Rough figures, taken from calculations and perturbed at random

We ran approximate HSE06 on a complex of Al substituting for Ga and the N-on-O substitution at nearest-neighbour separation in β-Ga2O3 (remark: Al_Ga–N_O(+5) may not be converged; the host may rearrange around Al_Ga–N_O(+5)) and found that its binding energy at E_F = the host's own trapped hole's level is 0.21 eV.
When substitutional nitrogen on the silicon sublattice beside nitrogen substituting for silicon in c-Si is calculated with approximate HSE06, the neutral complex dissociation energy is 2.45 eV.
When the 1NN complex of a single O interstitial with F occupying one O site in o-HfO2 (space group Pca21) is calculated with approximate HSE06 (remark: the host may rearrange around F_O–O_i(0)), the binding energy (positive if they attract) (between neutral defects) is 3.5 eV.
When the F_O-F_O complex in alpha-quartz GeO2 (space group P3121) is calculated with approximate HSE06, the binding energy (positive if they attract) (Fermi level at the host's own trapped hole's level) is -0.19 eV.
When Si substituting for Al as a nearest neighbour of the Si_Al substitutional defect in α-Al2O3 is calculated with approximate HSE06, the binding energy (positive if they attract) (Si_Al(-1) + Si_Al(-1) → Si_Al–Si_Al(-2)) is 2.29 eV.
When the Sc_Zr-Sc_Zr pair in monoclinic ZrO2 is calculated with approximate HSE06, the binding energy evaluated at the conduction band's bottom is 0.11 eV.
When the F_N-F_N complex in wurtzite GaN (space group P63mc) is calculated with approximate HSE06, the neutral complex dissociation energy is 1.52 eV.
When O on N's site next to Zn on Al's site in wurtzite AlN (space group P63mc) is calculated with approximate HSE06, the binding energy, neutral complex from neutral partners is 5.56 eV.
We ran approximate HSE06 on B on the Si sublattice and the P_Si substitutional defect on neighbouring sites in 3C-SiC (space group F-43m) and found that its defect-pair binding energy for B_Si(-1) + P_Si(+1) → B_Si–P_Si(0) is 0.33 eV.
When the Ti-on-Hf substitution adjacent to N occupying one O site in Hf0.5Zr0.5O2 in hafnia's polar orthorhombic form, with Hf and Zr in alternate (001) planes is calculated with approximate HSE06, the binding energy (positive if they attract) (N_O(+3) + Ti_Hf(0) → N_O–Ti_Hf(+3)) is 1.43 eV.
We ran approximate HSE06 on the F_S substitutional defect and a single Se atom replacing S on neighbouring sites in bulk 2H-MoS2 (remark: F_S–Se_S(0) has its parts in two layers) and found that its binding energy associated with F_S(0) + Se_S(0) → F_S–Se_S(0) is -0.12 eV.
We ran approximate HSE06 on the V_Zn defect next to Cl at a site normally held by Se in zinc-blende ZnSe (space group F-43m) and found that its stabilization energy of the pair in Cl_Se(+1) + v_Zn(-2) → Cl_Se–v_Zn(-1) is 1.47 eV.
When Sn on In's site next to a vacancy of In in crystalline InGaZnO4, with Ga and Zn ordered in rows is calculated with approximate HSE06, the binding energy for Sn_In(+1) + v_In(-2) → Sn_In–v_In(-1) is 1.26 eV.